Properties predicted by machine learning for known or invented materials

When AlIn3S8Zn2 (P-62m, no. 189) is calculated with ML-r2SCAN, the hole effective mass is 1.38 m_0.